Estimates, from a fitted model

# ML-estimated heat of formation [eV/atom]; ML-estimated volume per atom [Å³]
ErTi = -0.03 23.6
GaB<sub>6</sub> = 0.02 8.79
CsTe2 = -0.70 43.2
MgPt<sub>2</sub> = -0.60 15.86
Hf<sub>4</sub>Al<sub>4</sub>C<sub>7</sub> = -0.73 11.79
K4PtSeBr12 = -1.06 31.2
Sm<sub>3</sub>Li<sub>2</sub> = -0.03 30.7
In<sub>2</sub>Sn = -0.04 27.0
Ca5Pd2 = -0.47 30.1
AlSb<sub>2</sub>Pt<sub>4</sub> = -0.61 17.79
Y<sub>3</sub>Au = -0.50 28.2
Li2Ni3Br8 = -1.00 23.3
Cs<sub>2</sub>GeI<sub>6</sub> = -0.98 42.9
KTaO(OH)4 (P-1) = -1.86 11.18
Ta5N3 = -1.00 12.53
Y2Os = -0.24 24.8
Ag2FeSnSe4 (I-42m) = -0.31 25.7
Ba<sub>3</sub>Al<sub>2</sub>Ge<sub>4</sub>O<sub>14</sub> = -2.74 14.58
Li17Pb4 = -0.39 18.46
Ca<sub>2</sub>BeGe<sub>2</sub>O<sub>7</sub> = -2.72 12.44
TlPd<sub>2</sub> = -0.30 16.81
Rb<sub>3</sub>NaW<sub>2</sub>O<sub>8</sub> = -2.33 18.54
MnTeO<sub>4</sub> = -1.54 12.21
Na<sub>3</sub>PbI<sub>5</sub> = -1.11 37.6
beryllium phosphide = -0.49 12.79
Rb<sub>2</sub>Yb<sub>2</sub>Os<sub>2</sub>PbO<sub>9</sub> = -2.11 14.91
VH<sub>5</sub> = 0.07 7.54
Ta3NO7 = -2.71 13.16
Rb<sub>2</sub>CdBr<sub>4</sub> = -1.67 36.6
BaCd<sub>13</sub> = -0.12 23.4
Cu7Pd2 = -0.10 12.48
Hf<sub>2</sub>TiRe<sub>6</sub>Mo<sub>4</sub> = -0.27 16.04